Estimates, from a fitted model

Columns: ML-estimated thermal conductivity [W/(cm K)]; ML-estimated Debye temperature [K]
Mg0.98Ba0.02SiN2Yb0.02O0.03 | 0.151 836
La3Si3N7 | 0.052 503
SrZnBi2 | 0.146 168
ZnScO2F | 0.0485 507
Cs3.6K0.4PbCl6 (R-3c) | 0.00307 128
GeSe2Sr (Pnma, No. 62) | 0.0104 225
Te0.1Rb0.9Cl | 0.0073 160
Ge0.8Sn0.2 | 0.079 309
NaCdP | 0.0243 287
AsSb2H14Mn5O2F3 | 0.0179 289
CaSb2O4 | 0.0236 260
In2Ga0.2Al2.8N5 | 0.164 591
V1.8Ga0.2O3 (R-3c, No. 167) | 0.0478 607
LiYS2 | 0.0329 353
Ho1.98Cu0.02O3 | 0.082 392
Rb(CoO)2 | 0.0387 271
DyAsSe | 0.0197 284
SrNaF3 | 0.0286 391
AsIO4 | 0.0263 245
KP4O6Cl | 0.0300 286
Zn2SiTe2S2 | 0.0190 243
Sr(HO)2 | 0.081 337
Sr2MgSe3 | 0.0240 266
TaCo2O2 | 0.095 411
Ba2Si3PbO9 | 0.0150 356
CsAgTe | 0.0075 142
Y0.9LiEr0.1F4 | 0.0474 420
Sn0.88In0.12S | 0.0069 217
KLu(TeO4)2 | 0.0305 332
Fe0.282Co0.658O | 0.065 468
Ba3Yb2O6 | 0.0223 310
KZnBi | 0.0211 171